Approximate values: calculated results with some random noise added.

The approximate hybrid DFT (HSE06) functional places the transition level above valence band (+1/-1) for V_O–N_O in β-gallium(III) oxide (C2/m, No. 12) at 3.46 eV.
The table lists the approximate DFT (r2SCAN) transition level above valence band (-2/-3) for V_O–W_Hf in ordered Hf₀.₅Zr₀.₅O₂ (Pc, No. 7, ordered alloy) (remark: some electrons of W_Hf–v_O(-3) may be the host's own) as about 4.0 eV.
The transition level above valence band (+3/+2) that approximate DFT (r2SCAN) assigns to V_O–Al_Mg in B1 magnesia is 1.18 eV.
The transition level above valence band (-1/-3) obtained with approximate DFT (r2SCAN) for V_Si–V_N in β-silicon nitride is about 1.52 eV.
For V_O–Si_Hf in hafnon (hafnium orthosilicate), approximate PBE0 gives the transition level above valence band (-1/-2) as 5.84 eV.
Density functional theory with approximate hybrid DFT (HSE06) puts the transition level above valence band (0/-1) for C_As–Be_B in cubic boron arsenide (F4̄3m, No. 216) (remark: Be_B–C_As(0) may not be converged) at about 0.44 eV.
Note that the approximate DFT (r2SCAN) transition level above valence band (+2/0) for Hᵢ–O_N in wurtzite aluminum nitride is 1.52 eV.
With exchange and correlation described by approximate hybrid DFT (HSE06), the transition level above valence band (+1/0) for Si_Hf–La_Hf in ferroelectric orthorhombic hafnia (remark: the host may rearrange around La_Hf–Si_Hf(+1)) is 0.6 eV.
This section concerns a vacancy of O next to a vacancy of O in rutile SnO2 (P42/mnm) (remark: at or just beyond a band edge in HSE06), whose transition level above valence band (+2/+1) in approximate PBE0 is 3.58 eV.
The predicted transition level above valence band (+6/+2) for N on O's site next to interstitial H in HfSiO4 (I41/amd) (remark: N_O–H_i(+6) may not be converged; the host may rearrange around N_O–H_i(+6)), using approximate hybrid DFT (HSE06), is 0.69 eV.
With approximate DFT (r2SCAN), the transition level above valence band (0/-1) for S_O–S_O in monoclinic hafnia (P2₁/c, No. 14) (remark: a level of S_O–S_O may be missing) is 4.64 eV.
Our approximate hybrid DFT (HSE06) estimate of the transition level above valence band (+4/+3) for P_C–Cl_C in 4H-silicon carbide (remark: Cl_C–P_C(+4) may not be converged) is 0.64 eV.
Next is V_Ga–Be_Ga in zinc-blende gallium(III) arsenide (F4̄3m, No. 216) (remark: Be_Ga–v_Ga can rearrange into a lower defect), where approximate hybrid DFT (HSE06) puts the transition level above valence band (-3/-4) at 0.9 eV.
For Hᵢ–Ti_Hf in hafnia (Pca2₁, No. 29), approximate PBE0 gives the transition level above valence band (+2/+1) as 1.02 eV.
Checked the approximate hybrid DFT (HSE06) transition level above valence band (-1/-2) for Hf on Si's site next to Mg on Si's site in α-quartz SiO2 (P3221) and got 3.90 eV.
According to approximate PBE0, the transition level above valence band (0/-1) for Si on Hf's site next to Zr on Hf's site in monoclinic HfO2 (P21/c) equals about 5.23 eV.
With approximate hybrid DFT (HSE06), the transition level above valence band (0/-1) for Sn_Si–Mg_Si in α-quartz silicon dioxide (remark: the host may rearrange around Mg_Si–Sn_Si(0)) is about 3.18 eV.
Checked the approximate hybrid DFT (HSE06) transition level above valence band (+2/+1) for V_O–Al_Ti in rutile titania (remark: sensitive to the host's soft mode) and got 0.7 eV.
